Machine-learning estimates (not calculations)

lithium rhodium titanium oxide LiRhTiO₄ [Imma, orthorhombic] by ML-DFT-r2SCAN -> isotopically pure average lattice thermal conductivity at 300 K (r2SCAN, BTE) 13 W m⁻¹ K⁻¹
AgCuCdGeSe₄ [C2/c, monoclinic], temp. 300 K by ML-r2SCAN+rVV10 -> κL (isotopically pure) 0.8 W m⁻¹ K⁻¹
Sr₄Mn₃CSeO₁₃ [P-1, triclinic], temp. 300 K by ML-r2SCAN+U -> κL (isotopically pure) 1.6 W m⁻¹ K⁻¹
Y₃Cu₂AsO₈ [P6₃mc, hexagonal] by ML-DFT-r2SCAN -> isotopically pure average lattice thermal conductivity at 300 K (r2SCAN, BTE) 2.4 W m⁻¹ K⁻¹
InAgGeSe2S2 [P-1], at 300 K by ML-r2SCAN+rVV10 -> κL (isotopically pure) 0.9 W m⁻¹ K⁻¹
cadmium beryllium sulfide CdBeS₂ [Cm, monoclinic], temp. 300 K by ML-DFT-r2SCAN -> κL (isotopically pure) 9 W m⁻¹ K⁻¹
LiInGe₂O₆ [C2/c, monoclinic], temp. 300 K by ML-DFT-r2SCAN -> κL (isotopically pure) 5 W m⁻¹ K⁻¹
Li₂B₂Se₇ [C2/c, monoclinic] by ML-DFT-r2SCAN -> isotopically pure average lattice thermal conductivity at 300 K (r2SCAN, BTE) 1.4 W m⁻¹ K⁻¹
RbY(SeO3)2 [Pnma], at 300 K by ML-DFT-r2SCAN -> κL (isotopically pure) 1.0 W m⁻¹ K⁻¹
radium magnesium phosphide Ra₂MgP₂ [Ibam, orthorhombic], temp. 300 K by ML-r2SCAN+rVV10 -> κL (isotopically pure) 1.8 W m⁻¹ K⁻¹
calcium yttrium bismuth oxide Ca₂YBiO₆ [R3, rhombohedral], temp. 300 K by ML-DFT-r2SCAN -> κL (isotopically pure) 7 W m⁻¹ K⁻¹
sodium indium bismuth antimonide NaInBiSb₃ [Pnma, orthorhombic], temperature: 300 by ML-DFT-r2SCAN -> isotopically pure average lattice thermal conductivity at 300 K (r2SCAN, BTE) 0.6 W m⁻¹ K⁻¹
C₆H₄Br₂O [Pm, monoclinic] by ML-DFT-r2SCAN -> isotopically pure average lattice thermal conductivity at 300 K (r2SCAN, BTE) 1.4 W m⁻¹ K⁻¹
hafnium zirconium nitride Hf₂ZrN₄ [Pnma, orthorhombic], temperature: 300 by ML-DFT-r2SCAN -> isotopically pure average lattice thermal conductivity at 300 K (r2SCAN, BTE) 7 W m⁻¹ K⁻¹
cesium indium sulfide Cs₅InS₄ [Pmmn, orthorhombic] by ML-r2SCAN+rVV10 -> isotopically pure average lattice thermal conductivity at 300 K (r2SCAN, BTE) 0.4 W m⁻¹ K⁻¹
LiYbZr₃TiTe₃O₁₆ [P1, triclinic], temp. 300 K by ML-DFT-r2SCAN -> κL (isotopically pure) 2.0 W m⁻¹ K⁻¹
NaH₂₆C₂₂O₄ [P3, trigonal], temp. 300 K by ML-r2SCAN+rVV10 -> κL (isotopically pure) 1.7 W m⁻¹ K⁻¹
LaGa₃(BO₃)₄ [R32, rhombohedral], temp. 300 K by ML-DFT-r2SCAN -> κL (isotopically pure) 5 W m⁻¹ K⁻¹
Mg₃SeTe₂ [Cc, monoclinic] by ML-DFT-r2SCAN -> isotopically pure average lattice thermal conductivity at 300 K (r2SCAN, BTE) 9 W m⁻¹ K⁻¹
AgAuBeSiTe₄ [I-4, tetragonal] by ML-DFT-r2SCAN -> isotopically pure average lattice thermal conductivity at 300 K (r2SCAN, BTE) 0.6 W m⁻¹ K⁻¹
thorium magnesium zirconium nitride Th₃Mg₄ZrN₈ [P-1, triclinic], temperature: 300 by ML-DFT-r2SCAN -> isotopically pure average lattice thermal conductivity at 300 K (r2SCAN, BTE) 3.1 W m⁻¹ K⁻¹
rhenium fluoride ReF₄ [C2, monoclinic], temp. 300 K by ML-r2SCAN+U+rVV10 -> κL (isotopically pure) 4 W m⁻¹ K⁻¹
SeO₃ [Pnma, orthorhombic] by ML-r2SCAN+D4 -> isotopically pure average lattice thermal conductivity at 300 K (r2SCAN, BTE) 10 W m⁻¹ K⁻¹
Mg₂CrO₂(BO₃) [P-1, triclinic], temp. 300 K by ML-r2SCAN+U -> κL (isotopically pure) 15 W m⁻¹ K⁻¹
Pb2SSe [I-42d], at 300 K by ML-DFT-r2SCAN -> κL (isotopically pure) 0.8 W m⁻¹ K⁻¹
LiInAlGeSb [R3m, rhombohedral], temperature: 300 by ML-r2SCAN+rVV10 -> isotopically pure average lattice thermal conductivity at 300 K (r2SCAN, BTE) 6 W m⁻¹ K⁻¹
AlZn₂Ga₇Pd₂O₁₆ [Cm, monoclinic], temp. 300 K by ML-r2SCAN+U -> κL (isotopically pure) 13 W m⁻¹ K⁻¹
barium strontium silicide BaSrSi [F-43m, cubic], temperature: 300 by ML-r2SCAN+rVV10 -> isotopically pure average lattice thermal conductivity at 300 K (r2SCAN, BTE) 4 W m⁻¹ K⁻¹
silver manganese protactinium sulfide AgMnPaS₄ [Imma, orthorhombic], temp. 300 K by ML-DFT-r2SCAN -> κL (isotopically pure) 1.4 W m⁻¹ K⁻¹
Ga₃AsS₃ [Pmn2₁, orthorhombic], temp. 300 K by ML-r2SCAN+rVV10 -> κL (isotopically pure) 11 W m⁻¹ K⁻¹
BaLaLiSe3 [Pnma], at 300 K by ML-r2SCAN+rVV10 -> κL (isotopically pure) 2.0 W m⁻¹ K⁻¹
FeO(OH) [Cmc21], at 300 K by ML-r2SCAN+U+rVV10 -> κL (isotopically pure) 17 W m⁻¹ K⁻¹